# Properties predicted by machine learning for real and hypothetical materials (not first-principles results)

Cr8Ga4I9O3 (R3m), (10-11) surface by ML-DFT (r2SCAN) => electron work function 4.26 eV
tetragonal SnTi3Mn2O12 (#113) by ML-r2SCAN+U => modulus of rigidity 118 GPa
monoclinic TlRb3Cs2F6 (#12) by ML-DFT (r2SCAN) => E_f -2.69 eV/atom
orthorhombic Al2GaFe3 (#47), (110)-oriented surface by an ML model of the study of adsorption in HSE06+D4 (starting from r2SCAN+rVV10's structures) => adsorption energy of oxygen from HSE06 with the D4 dispersion correction -0.80 eV